Estimates only: a machine-learned model predicted what each named method would give, and no value below is a calculation or measurement. Some random noise has been added.

The surrogate HSE06 number for the binding energy (cost of moving the two defects far apart, all species neutral) of a single Cu interstitial next to an interstitial Hf atom in quartz-type GeO2 is 0.2 eV.
At the surrogate HSE06 level, the defect-pair binding energy (all species neutral, positive for attraction) for the first-neighbour pair formed by Ca at a site normally held by Mo and substitutional Ga on the Mo site in monolayer MoSe2 is about 0.9 eV.
With exchange and correlation described by surrogate HSE06, the binding energy (separated minus paired, all defects neutral) for the Au-on-W substitution immediately neighbouring interstitial H in WS2 (P63/mmc) is 1.46 eV.
The surrogate HSE06 defect binding energy (pair and separate parts all uncharged, positive means bound) for the nearest-neighbour pair of a single H interstitial and Cr at a site normally held by Ti in TiO2 (P42/mnm) is 2.9 eV.
Result for a complex of a single P atom replacing Sb and a vacancy on the Sb sublattice at nearest-neighbour separation in zinc-blende GaSb, surrogate HSE06 level, binding energy (separated minus paired, all defects neutral): about 0.3 eV.
Applied to the nearest-neighbour pair of substitutional La on the Ge site and C occupying one O site in rutile GeO2, surrogate HSE06 gives the neutral complex binding energy as 1.8 eV.
For reference, the surrogate HSE06 pairing energy (isolated neutral defects minus neutral pair, positive if bound) for the nearest-neighbour configuration of an extra Al atom on the monolayer and an adsorbed B atom in monolayer WS2 is 1.8 eV.
Our surrogate HSE06 estimate of the pairwise binding energy for the nearest-neighbour configuration of a single Se atom replacing C and a single Te atom replacing C in 3C-SiC (remark: all defects neutral) is about 0.00 eV.
The surrogate HSE06 result for the neutral-state binding energy of the 1NN complex of the O monovacancy with a single Be atom replacing Sr in SrTiO3 (I4/mcm) is 0.6 eV.
The predicted defect-pair binding energy for a single Mo atom replacing W in the first coordination shell of Sr occupying one W site in bulk 2H-WS2 (remark: all defects neutral), using surrogate HSE06, is 0.6 eV.
Estimated pair binding energy (energy of the isolated neutral defects minus that of the neutral pair) for the first-neighbour pair formed by the Sb_Se substitutional defect and a single Fe atom replacing W in monolayer WSe2 (surrogate HSE06): 1.0 eV.
According to surrogate HSE06, the binding energy (drop in energy from two distant neutral defects to one neutral pair) for the Se_N substitutional defect in the first coordination shell of the Au interstitial in wurtzite AlN equals 2.4 eV.
In the surrogate HSE06 description of the O interstitial and Pd occupying one Ge site on neighbouring sites in quartz-type GeO2, the binding energy (separated minus paired, all defects neutral) is about 1.8 eV.
Our surrogate HSE06 estimate of the binding energy (separated minus paired, all defects neutral) for substitutional As on the Ga site immediately neighbouring a vacancy on the Ga sublattice in zinc-blende GaSb is 1.5 eV.
For a defect pair in GaP (F-43m) with the La_Ga substitutional defect next to an interstitial Co atom (remark: all defects neutral), the defect-defect binding energy at the surrogate HSE06 level of theory is about 0.70 eV.
The short answer is that the surrogate HSE06 neutral-pair binding energy for a single Zn interstitial next to the Cr-on-Si substitution in SiO2 is about 5.3 eV.
